Surrogate-model predictions

## Ce(111) on Mo2C(111)
surrogate r²SCAN+rVV10 results
remark: this method has passed no lab check, and failed one on pairs that react
ideal work of separation: 3.62 J m⁻²

## R-3 Ba2BiSbO6(11-20) on Fm-3m PbSe(100)
surrogate r²SCAN+rVV10 results
ideal work of separation: 0.6 J m⁻²

## ZnPtF6(01-12) with a ScB12(110) overlayer
surrogate r²SCAN+rVV10 results
remark: this method failed a lab check: work of separation
ideal work of separation: 1.85 J m⁻²

## C2/c BiO2(100) on R-3 CaPdF6(01-12)
surrogate r²SCAN+rVV10 results
ideal work of separation: 0.4 J m⁻²

## Hf5Te4(100) with a LaCd(110) overlayer
surrogate r²SCAN+rVV10 results
ideal work of separation: 1.2 J m⁻²

## AgAlTe2(101) with a PdCoO2(0001) overlayer
surrogate r²SCAN+rVV10 results
remark: this method failed a lab check: work of separation
ideal work of separation: 2.77 J m⁻²

## AlGaAs2(001) [zincblende (100)] with an YNi2(100) overlayer
surrogate r²SCAN+rVV10 results
remark: this method failed a lab check: work of separation
ideal work of separation: 2.43 J m⁻²

## Sr2SnS4(010) with an ErAs(100) overlayer
surrogate r²SCAN+rVV10 results
remark: this method failed a lab check: work of separation
ideal work of separation: 0.62 J m⁻²

## Ta(110) with an YCu5(0001) overlayer
surrogate r²SCAN+rVV10 results
ideal work of separation: 3.89 J m⁻²

## Rh(001) on Bi2O3(−101) (bismite structure)
surrogate r²SCAN+rVV10 results
remark: this method failed a lab check: a work of adhesion's change between two substrates
ideal work of separation: 1.48 J m⁻²

## K2MgH4(001) with a SrHfO3(101) overlayer
surrogate r²SCAN+rVV10 results
ideal work of separation: 1.53 J m⁻²

## CdTe(110) with a CuGaSe2(110) overlayer
surrogate r²SCAN+rVV10 results
ideal work of separation: 0.24 J m⁻²

## Pm-3m SrHg(100) on Pm-3m YB6(110)
surrogate r²SCAN+rVV10 results
ideal work of separation: 2.65 J m⁻²

## KLaTe2(0001) with a Bi(0001) overlayer
surrogate r²SCAN+rVV10 results
remark: this method failed a lab check: work of separation
ideal work of separation: 0.25 J m⁻²

## Cd(0001) on MgB2(10−11) (aluminium diboride structure)
surrogate r²SCAN+rVV10 results
remark: this method has passed no lab check, and failed one on pairs that react
ideal work of separation: 1.22 J m⁻²

## Fm-3m Ir(111) on Pm-3m ScRh3(111)
surrogate r²SCAN+rVV10 results
ideal work of separation: 5.35 J m⁻²

## BaZnOS(010) with a PdHg(101) overlayer
surrogate r²SCAN+rVV10 results
remark: this method failed a lab check: work of separation
ideal work of separation: 0.69 J m⁻²

## PtSb(10-10) with a FeB(001) overlayer
surrogate r²SCAN+rVV10 results
ideal work of separation: 2.28 J m⁻²